formula & symmetry & theory & remark & result \\
\hline
Rb2Yb2Sn2S7 & P4/nmm & ML-r2SCAN+rVV10 & - & modulus of rigidity 18 GPa \\
amorphous Ti34Cu66 & - & ML-r²SCAN & a learned potential made the glass & mass density (ρ) 7.1 g/cm³ \\
Pr₂InTe & P6̄2m & ML-HSE06 & 4f levels left out & estimated band gap Eg 0.0 eV \\
Ba(110) deposited on TiO₂(110) (rutile structure) & - & ML-r2SCAN+rVV10 with HSE06 band edges & - & n-type Schottky barrier 0.3 eV \\